Within ML-r2SCAN, mercury gallium selenide (#121) (remark: without LO-TO splitting) is found to have a highest Γ-point phonon frequency of 253 cm^-1.

Within ML-r2SCAN, GdCuOS (#129) is found to have an electron band mass of 0.40 mₑ.

R-3m Bi2Te2S(0001) on Pnma Ca2Si(001) was studied in ML-r2SCAN+rVV10 with HSE06 band edges, where its valence band offset (film relative to the substrate) equals -0.97 eV.

Within ML-r2SCAN, YCu5 on SiGe(001) is found to have an energy per unit interface area of 0.23 J/m2.

Within ML-HSE06, a P vacancy (V_P) in indium gallium phosphide (In3GaP4) (#215) (remark: further charges may be stable) is found to have a (+/0) defect level above the top of the valence band of 1.12 eV.

Nb2Se3 on c-BN(001) was studied in ML-r2SCAN with HSE06 band edges (remark: this method failed a lab check), where its electron barrier height equals 3.46 eV.

lead platinum oxide (Pb2Pt3O8) (#12) was studied in ML-r2SCAN, where its isotropic average of the lattice thermal conductivity tensor at 300 K without isotopic disorder (phonon Boltzmann equation, r2SCAN meta-GGA) equals 8.9 W/(m·K).

The (111) surface of hafnium cadmium nitride (Hf4Cd2N) (#227) was studied in ML-r2SCAN, where its surface formation energy equals 1.52 J/m2.